These calculated values have been blurred a little, so none is exact

Formula; Space group; System; Method; Remark; Result
θ-Al2O3; -; N on the O sublattice immediately neighbouring the H_i defect; approximate HSE06; -; energy gain upon N_O(+1) + H_i(+1) → N_O–H_i(+2) -0.17 eV
m-HfO2; -; indium replacing a hafnium atom paired with a Sr_Hf substitution; approximate HSE06; the host may rearrange around In_Hf–Sr_Hf(-1); ε(-1/-3) above the valence band maximum 1.55 eV
4H-SiC; -; 1NN complex of a single N interstitial with the F-on-C substitution; approximate HSE06; "F_C–N_i can rearrange into a lower defect; N_i can rearrange into a lower defect"; energy gain upon F_C(+1) + N_i(0) → F_C–N_i(+1) 3.9 eV
quartz (SiO2); P3221; nearest-neighbour pair of Sn on the Si sublattice and a single Ga atom replacing Si; approximate HSE06; some electrons of Ga_Si–Sn_Si(-2) may be the host's own; transition level above valence band (-1/-2) 7.16 eV
HfZrO4; Pc; Ta occupying one Hf site and the F-on-O substitution on neighbouring sites, an ordered alloy; approximate HSE06; -; binding energy (positive if they attract) (Fermi level at the host's own trapped hole's level) -0.61 eV
sinoite (Si2N2O); -; C_N-P_Si pair; approximate HSE06; -; binding energy associated with C_N(-1) + P_Si(-1) → C_N–P_Si(-2) -0.07 eV
HfSiO4; I41/amd; substitutional P on the Si sublattice next to Y in place of one Hf atom; approximate HSE06; -; neutral complex dissociation energy 7.02 eV
silicon; -; complex of a Pt atom occupying a Si site and a F_i interstitial; approximate HSE06; -; binding energy of the complex formed via Pt_Si(0) + F_i(-1) → Pt_Si–F_i(-1) 0.96 eV
β-Ga2O3; -; Hf at a site normally held by Ga adjacent to one F atom in place of a host O atom; approximate HSE06; "F_O–Hf_Ga(0) has rearranged away from the named sites; at or just beyond a band edge in HSE06"; transition level above valence band (+2/0) 4.18 eV
C; Fd-3m; B migration by the vacancy mechanism, diamond-cubic, on C's site, paired with a vacancy of C, charge -2, unpaired electrons: 1; approximate r2SCAN; -; migration enthalpy (in all three dimensions) 3.65 eV
zinc-blende GaAs; F-43m; one Be atom in place of a host Ga atom as a nearest neighbour of Zn occupying one Ga site; approximate HSE06; -; binding energy for E_F pinned at the conduction band's bottom -0.17 eV
wurtzite GaN; -; nearest-neighbour pair of Sc at a site normally held by Ga and B substituting for Ga; approximate HSE06; -; +1/0 thermodynamic level (from VBM) 0.57 eV